Properties predicted by machine learning.

compound  space group  system  theory  result
SmAsO4  I41/a  -  ML-r2SCAN, quasi-harmonic to first order  αV/3 at 300 K (r2SCAN) 6.6 ×10⁻⁶ K⁻¹
MgBa2As2  Ibam  -  ML-HSE06  estimated VBM–CBM gap 1.41 eV
CoMg3O4  Pm-3m  -  ML-DD-r2SCANH with spin-orbit coupling  estimated VBM–CBM gap 5.02 eV
Hg7CdGe8S8  P3  (2-1-11) surface  ML-r2SCAN+rVV10  ionization energy 5.04 eV